# Estimates from a network trained on simulations for known or invented materials (not first-principles results)

Cd₅In₂Te₈ [I4̄m2] by ML-G0W0 with spin-orbit coupling -> estimated band gap E_g 1.43 eV
Pt (100) on AlWO₄ (201̄) by ML-r2SCAN+rVV10 (remark: this method failed a lab check) -> work of separation per unit area 1.27 J m⁻²
Ru [P63/mmc], dilute P solute by ML-r²SCAN -> enthalpy of solution from the pure element 0.13 eV
Cs₂PbSi [I4̄c2], (110) facet by ML-r²SCAN -> surface energy σ 0.19 J m⁻²
CaNb₃Re₃AsPd₆ [P222₁] by ML-r²SCAN -> bulk modulus B 184 GPa
SrMn4S8 [R-3m] by ML-r²SCAN -> shear modulus G 20.4 GPa
In₂Ir₃AuGe₄ [Cmcm] by ML-HSE -> estimated band gap E_g 0.00 eV
glassy SrO–La₂O₃–SiO₂ (58.3 mol% SrO, 14.3 mol% La₂O₃, 27.4 mol% SiO₂) by an ML model of a learned potential -> mass density ρ_m 4.56 g/cm³
Zn₂TiVN₄ [R3̄m] by ML-r²SCAN -> ΔE_f -0.76 eV atom⁻¹
amorphous Hf80W13Si7 oxide by ML-r²SCAN (remark: a learned potential made the glass) -> zero-frequency dielectric constant 16.0
KNaNiAs2 [Cmcm] by ML-HSE -> ΔE_f -0.48 eV atom⁻¹
Ra₈Nb₄Al₃FeO₂₄ [R3̄m] by ML-r2SCAN+U -> ΔE_f -3.14 eV atom⁻¹
a-SiO₂/(Gd,Ga)O_x/a-HfO₂ (Gd:Ga = 75:25 in the interlayer) by ML-r²SCAN (remark: a learned potential made the glass; this method failed a lab check; the HfO2 is largely crystalline) -> threshold voltage shift ΔV_th -0.345 V
1L-PtSe₂ on a PdTe₂ electrode by ML-r2SCAN+rVV10 with HSE06 band edges (remark: this method failed a lab check) -> Schottky barrier to the conduction band 0.75 eV
Rb₃InSb₂ [Ibam], Sb interstitial by ML-HSE (remark: further charges may be stable) -> acceptor level (0/-) above E_v 0.72 eV
a-Ti₀.₉Ta₀.₁O₂.₀₅/Ga₂AsSb stack by ML-r2SCAN with hybrid band edges (remark: a learned potential made the glass; this method failed a lab check) -> conduction band discontinuity (Ti₀.₉Ta₀.₁O₂.₀₅ relative to Ga₂AsSb) 1.05 eV